# Estimates from a network trained on simulations for possibly hypothetical materials (not calculations)

Crystal & Symmetry & System & Theory & Remark & Result \\
\hline
Zn$_{2}$Ti$_{2}$O$_{5}$ & Pmn2$_{1}$, No. 31 & evaluated at temperature T = 300 K & ML-r2SCAN+U & - & κ$_{lat}$ without phonon-isotope scattering 5 W/m·K \\
fcc Rh(110)/hexagonal SrCuAs(10$\bar{1}$2) interface, fit 2 & - & - & ML-r2SCAN+rVV10 & this method failed a lab check & W$_{sep}$ 2.9 J m-2 \\
Ga$_{5}$MoOs$_{2}$Pd$_{10}$Rh$_{18}$ & Cmcm, No. 63 & - & ML-r2SCAN & - & compression modulus 236 GPa \\
Nb$_{6}$V$_{9}$In$_{9}$Bi$_{2}$Pd$_{14}$ & I4/m, No. 87 & - & ML-r2SCAN & - & E$_{f}$ -0.3 eV per atom \\